Crystal  Symmetry  Functional  Direct-transition absorption onset at α = 10 × 10⁴ cm⁻¹ [eV]
LiBi3O4Br2  Amm2  ML-r2SCAN shifted to the HSE06 gap  4.5
CaSn2O5  C2/c  ML-r2SCAN shifted to the HSE06 gap  4.9
Rb3TeSe2  P-62m  ML-r2SCAN+rVV10 shifted to the HSE06 gap  3.3
LiRa4As3O12  Im-3m  ML-r2SCAN shifted to the HSE06 gap  5.6
Ca6Co3ScO12  P-1  ML-r2SCAN+U shifted to the HSE06 gap  3.3
MgUTl2CdSe6  P2_1/c  ML-r2SCAN shifted to the HSE06 gap+SOC  2.3
La4Se3O9  Pnma  ML-r2SCAN+U shifted to the HSE06 gap  4.4
Mn3Fe4As6O24  P-1  ML-r2SCAN+U shifted to the HSE06 gap  3.7
CsLi6(AlO3)2F  Pnma  ML-r2SCAN shifted to the HSE06 gap  7.4
Sb2Se2S  C2/c  ML-r2SCAN+rVV10 shifted to the HSE06 gap  1.6
La7Mg12ScN16  Pnma  ML-r2SCAN shifted to the HSE06 gap  3.1
Ba3Sm4O9  R3  ML-r2SCAN shifted to the HSE06 gap  5.6